Estimates, from a fitted model

Columns: ML-estimated enthalpy of formation from the elements [eV per atom]; ML-estimated characteristic Debye temperature [K]
La2S17 is -0.69 210
CoCl3 (P212121) is -0.87 210
cubic NaH2IO (Pm-3m) is -1.21 200
Ru7Sn is 0.00 410
Sc4SbSe2 is -1.42 300
Cd2O3 is -0.94 320
As3S5 is -0.17 200
Li2Mn3O4 is -2.09 530
monoclinic HN3 (C2/m) is 0.42 270
CdHgSeBr is -0.56 120
FeCuF4 is -2.16 350
CdHBrO is -1.17 220
CsRb3Br4 (R-3c) is -2.04 130
Ca2Co is -0.01 220
Sc6Ir0.99Ru0.01O12 is -3.25 540
Si2Cu is 0.00 480